A fitted model's guesses for materials that may not exist (not first-principles results)

an ML model of the study of adsorption in HSE06+D4 (starting from r²SCAN's structures) run on SrBiCuSe3 (space group Pnma), (101)-oriented surface finished: adsorption energy of OH by HSE06+D4 = 0.3 eV
ML-DFT-r2SCAN run on HfMn2Al4C6 (space group R-3m), (0001)-oriented surface finished: adsorption energy of H by r2SCAN = -0.6 eV
ML-RPBE run on HfCaGe (space group P4/nmm), (001)-oriented surface finished: adsorption energy of H by RPBE = -0.1 eV
ML-DFT-r2SCAN run on Zr3CoNiPdAl3 (space group P-6), (10-10) surface finished: adsorption energy of O by r2SCAN = -2.9 eV
ML-BEEF-vdW, on RPBE's structures run on YZnGa2Al (space group I-4m2), (001)-oriented surface finished: adsorption energy of OH by BEEF-vdW = -1.4 eV
ML-RPBE run on Ta2Al3 (space group C2221), (110) surface finished: adsorption energy of CO by RPBE = -1.8 eV
an ML model of the study of adsorption in HSE06+D4 (starting from r²SCAN's structures) run on VNb (space group Cmmm), (111)-oriented surface finished: adsorption energy of CO by HSE06+D4 = -3.1 eV
ML-RPBE run on MoNi2 (space group Cmcm), (001)-oriented surface finished: adsorption energy of OH by RPBE = -0.5 eV